Source of all values: a machine-learned model estimating the named method's output, not calculations or measurements. Some random noise has been added.

[ML-estimated hybrid DFT (HSE06)] The binding energy (positive if they attract) (between neutral defects) for the Nb<sub>Ge</sub>–Au<sub>Ge</sub> pair in germanium is 1.02 eV.
Density functional theory with ML-estimated hybrid DFT (HSE06) puts the binding energy (positive if they attract) (between neutral defects) for substitutional La complexed with substitutional Li in diamond-cubic Ge at 2.6 eV.
For the pairing energy for neutral defects (energy released on pairing) for C on O's site next to Sb on Si's site in α-quartz SiO2 (P3221), the ML-estimated hybrid DFT (HSE06) value is about 4.89 eV.
Using ML-estimated r2SCAN+rVV10, we find that the interfacial work of separation for the Os(0001)/fluorite-structured PbF2(110) interface after the addition of a sheet density of 5.1e14 Cl atoms per cm² (remark: this method failed a lab check: a work of adhesion's change between two substrates) is 0.54 J/m2.
For the Hf interstitial at the interface of Si(111) with an overlayer of Pd2Ge (remark: an idealized interface), the ML-estimated DFT (r2SCAN) interfacial segregation energy is -1.71 eV.
Using ML-estimated hybrid DFT (HSE06), we find that the association energy for neutral pair from neutral constituents (> 0 is attractive) for W on Ti's site next to interstitial F in rutile TiO2 (P42/mnm) is 1.99 eV.
At the ML-estimated DFT (r2SCAN) level, the best-site segregation energy for a substitutional C atom located at the Si(001)/CaAl2 boundary (remark: an idealized interface) is -0.2 eV.
The ML-estimated DFT (r2SCAN) segregation energy per dopant atom for substitutional Al where ZrW2 meets Si(111) (remark: an idealized interface) is -1.3 eV.
For the dopant segregation energy (best interface site relative to the semiconductor interior, negative if the interface is preferred) for a single Zn interstitial at the interface of Si(110) with an overlayer of ScGe (CrB type) (remark: an idealized interface), the ML-estimated DFT (r2SCAN) value is -2.70 eV.
ML-estimated r2SCAN+rVV10 | an interface holding 4.7e14 S atoms per square centimetre between Au(001) and rutile-structured IrO2(100) (remark: this method has passed no lab check, and failed one on pairs that react) | relaxed film-substrate work of separation | about 1.33 J/m2
For Ca on Si's site next to interstitial Pt in diamond cubic Si (Fd-3m), the association energy (positive if bound) for neutral pair from neutral constituents at the ML-estimated hybrid DFT (HSE06) level of theory is 3.1 eV.
What does ML-estimated DFT (r2SCAN) give for the bulk-to-interface segregation energy of the Zn_i defect at the buried interface of Os-covered Si(110) (remark: an idealized interface)? -1.7 eV.
The ML-estimated r2SCAN+rVV10 relaxed interfacial work of separation for the Al(111)/TaN(11-20) (ε-TaN type) junction incorporating Cl at a coverage of 0.61 ML (remark: this method has passed no lab check, and failed one on pairs that react) is 0.42 J/m2.
This section concerns a defect pair of chlorine at the oxygen position and a tantalum interstitial defect in beta-gallium oxide (#12), whose E_bind (neutral defects, isolated defects minus complex) in ML-estimated hybrid DFT (HSE06) is -2.05 eV.
In the case of the complex formed by Zn at an interstitial site and B at an interstitial site (Zn_i–B_i) in cuprite Cu2O, the association energy (> 0 is attractive) for neutral defects from ML-estimated hybrid DFT (HSE06) is about 1.6 eV.
For a Sr–Ca defect pair (Sr_Ge–Ca_Ge) in germanium, we find the ML-estimated hybrid DFT (HSE06) pair binding energy (positive means attraction) for neutral pair from neutral constituents to be 2.31 eV.
For the Sn(100)/B-terminated aluminium diboride-structured ScB2(0001) junction incorporating 12.6 S atoms per square nanometre (remark: not checked against measurements), the work of separation after relaxation expected from ML-estimated DFT (r2SCAN) is 0.3 J/m2.
